# Estimates from a network trained on simulations for materials that may not exist (not first-principles results)

ML-r2SCAN+U run on monoclinic magnesium scandium vanadium oxide MgSc2V2O8 (C2) finished: m_e* = 7 m0
ML-r2SCAN meta-GGA run on W impurity in Al at T = 700 K finished: Gibbs energy of GB segregation = -0.4 eV
ML-r2SCAN meta-GGA run on ZnCd6P12O37 (P-1) finished: m_e* = 0.5 m0
ML-r2SCAN meta-GGA run on monoclinic thallium zinc aluminum oxide TlZnAl5O10 (Pc), (11-1) facet finished: valence band maximum below the vacuum level = 6.5 eV
ML-r2SCAN meta-GGA run on orthorhombic Dy3Co3Cu intermetallic (Cmcm) (remark: 4f levels left out) finished: estimated band gap E_g = 0.0 eV
ML-r2SCAN meta-GGA run on film of TiCu on InAlAs2(110) finished: interface energy = 0.0 J m⁻²
ML-HSE06 hybrid DFT run on tetragonal barium molybdenum oxide BaMoO4 (I41/a), nitrogen-for-oxygen substitution (NO) (remark: further charges may be stable) finished: (-1/0) charge transition level above the VBM = 2.6 eV
ML-r2SCAN+rVV10 run on monoclinic Ca2MnSiSn2S7 (C2/c), Ca–Si antisite pair, charge: 0 finished: formation energy of a close antisite pair = 2.3 eV
ML-r2SCAN+rVV10 run on amorphous In68P22W10 oxide (remark: a learned potential made the glass) finished: formation energy E_f = -2.1 eV/atom
ML-r2SCAN+U run on monoclinic BaMo2O2(P2O7)2 (P21/c), (100) facet, from the bulk band edges finished: valence band maximum below the vacuum level = 8.1 eV
ML-r2SCAN meta-GGA run on film of YB12 on ZnO(000-1) finished: interface energy = -1.8 J m⁻²
ML-r2SCAN+U run on monoclinic C5H11MnNO6 (Cc) finished: modulus of rigidity (G) = 10 GPa
ML-r2SCAN+rVV10 run on monoclinic ZnSiO3(110)/rhombohedral RbSmO2(0001) interface (remark: this method failed a lab check) finished: interface separation energy = 0.3 J m⁻²
ML-r2SCAN+rVV10 run on orthorhombic potassium gallium antimonide K3GaSb2 (Ibam) (remark: without LO-TO splitting) finished: ω_max(Γ) = 193 cm^-1
ML-r2SCAN+rVV10 run on amorphous Te-Ge-Si (35 at.% Ge and 28 at.% Si, balance Te) (remark: a learned potential made the glass) finished: E = 40 GPa
ML-RPBE run on WMnPd14 (P4/mmm), (001) surface finished: RPBE ΔE_ads(*O) = 1.1 eV
ML-r2SCAN meta-GGA run on film of LaC2 on CdZnTe2(001) finished: interface energy = -0.8 J m⁻²
ML-r2SCAN+rVV10 with HSE06 band edges run on R3m InSe(0001) on P42/mnm SnO2(101), fit 2 finished: valence-band edge of InSe above that of SnO2 = 2.4 eV
ML-r2SCAN+rVV10 run on tetragonal Zr2MnGa8 intermetallic (P4/mmm) finished: formation energy per atom = -0.4 eV/atom
ML-HSE06 hybrid DFT run on AgBi2PTe2O10 (P-1) finished: estimated band gap E_g = 4.0 eV
ML-r2SCAN+rVV10 with HSE06 band edges run on orthorhombic Ag3AsS4(110)/cubic MgSe2(100) stack finished: valence-band edge of Ag3AsS4 above that of MgSe2 = -0.1 eV
ML-r2SCAN+rVV10 with HSE06 band edges run on VN(100)/1L ZrS2 contact (remark: this method failed a lab check) finished: n-type SBH = 0.3 eV
ML-r2SCAN with HSE06's shift run on amorphous Te-Sb-Ga (29 at.% Sb and 17 at.% Ga, balance Te) (remark: a learned potential made the glass; this method failed a lab check) finished: estimated Tauc optical gap = 0.7 eV
ML-r2SCAN meta-GGA run on monoclinic yttrium iridium nickel arsenide YIr3NiAs12 (P2/c) finished: B_0 = 137 GPa
ML-r2SCAN meta-GGA run on rhombohedral lithium silver oxide Li7AgO6 (R3) finished: effective hole mass = 4 m0
ML-HSE06 with spin–orbit coupling run on Ga0.4375In0.5625P–In0.25Al0.625Ga0.125As heterointerface, coherently strained to (001)-oriented Al0.1875Ga0.8125P (remark: this method failed a lab check) finished: valence-band edge of In0.5625Ga0.4375P above that of In0.25Al0.625Ga0.125As = -0.2 eV
ML-r2SCAN meta-GGA run on orthorhombic PtInAl intermetallic (Pnma) finished: formation energy per atom = -0.7 eV/atom
ML-r2SCAN with HSE06 band edges run on C49-TiSi2 on AlP(110) (remark: this method failed a lab check) finished: n-type SBH = 0.7 eV
ML-r2SCAN+rVV10 run on Tl(0001) on In2O3(11−20) (corundum structure) (remark: this method failed a lab check) finished: work of interfacial separation per unit area = 0.9 J m⁻²
ML-r2SCAN meta-GGA run on Ti8Ge2C3N3 (P-3m1) finished: estimated band gap E_g = 0.0 eV
ML-r2SCAN+rVV10 run on amorphous Ge57Sc43 oxynitride with 47% N (remark: a learned potential made the glass) finished: formation energy E_f = -1.8 eV/atom
ML-r2SCAN+rVV10 with HSE06 band edges run on orthorhombic barium yttrium copper telluride BaYCuTe3 (Cmcm), aluminum-for-barium substitution (AlBa), in the growth that favours it most (remark: further charges may be stable) finished: E_form (E_F at midgap) = 1.6 eV